Estimates, from a fitted model

Columns: ML-estimated modulus of elasticity [GPa]; ML-estimated volume per atom [Å³ per atom]
Co3Se, 122 12.94
Ta0.4V0.6C, 492 9.99
Ta0.69Fe0.31, 248 15.77
H2Nb3C2N3, 288 9.45
Ti0.54V0.46C, 478 9.77
ZrPd5, 187 15.45
Ta0.2Ti2.8AlC2, 297 12.84
CeMnIO4, 93 15.50